Estimates, from a fitted model

# ML-estimated band gap energy [eV]; ML-estimated volume per atom [Å³]
Te₀.₇Se₀.₃O₂ | 3.57 14.8
Cs2AgIBr1.84Cl0.16 | 3.47 40
HW₀.₅Te₀.₅ClO₃ | 3.20 15.8
Cr₀.₀₅Mo₀.₉₅F₆ | 4.06 14.4
BaBiO₂Br | 3.48 23
NaNdO₂ | 5.09 15.2
K₂Hg₃S₄ | 2.53 26
BaAu₂(SeO₄)₄ | 2.50 16.0
ScH5S2O8 | 6.53 10.9
Sc(CuO)₃ | 2.17 12.0
Al₁.₉₄Cr₀.₀₆NiO₄ | 3.32 9.5
CdCeCuSe₃ | 1.65 25
K2Te0.25Se0.75 | 1.92 39
LiCdAs | 0.60 20
Rb₃Ga₃Si₇Se₂₀ | 2.73 27
Tl₃PS₃ | 2.02 26
Ba6PrTa5S20 | 1.69 25
DyHgKO₃ (Cmcm) | 3.46 16.8
Ge₀.₈Sn₀.₂S | 1.45 22
Al₄S₃ | 1.85 19.8
LiAsPdS4 | 1.49 21
Mg₂Zn₃Si₂P₆ | 1.87 19.3
Ge₂SO | 1.86 19.0
BaSiAg2S4 | 2.40 23
AgAl₀.₉₅Ga₀.₀₅Te₂ | 2.16 30
Ba₂Ge₀.₀₉Si₀.₉₁ | 0.65 38
YCuSiSe₄ (P2₁/c) | 2.04 23
AlAs0.85Sb0.15 | 1.83 24
Cu2Hg0.3Cd0.7SnS4 | 1.14 21
Ca2NiOsS6 | 0.38 18.9
Rb₀.₉₆K₀.₀₄MnBi | 0.36 33
Pb₀.₄₇Ge₀.₅₃S | 1.32 23